Rough figures, taken from calculations and perturbed at random

With approximate HSE06 hybrid DFT, we obtain for Si on Hf's site next to a vacancy of O in monoclinic HfO2 (P21/c) a pairing energy (E$_F$ = E$_v$ + E$_g$/2, positive means attraction) of 1.25 eV.
Calculations on the $\mathrm{O_{N}}$-$\mathrm{V_{N}}$ associate in gallium nitride (GaN) with approximate HSE06 hybrid DFT yield a pairing energy (neutral pair from neutral constituents, positive means attraction) of 0.64 eV.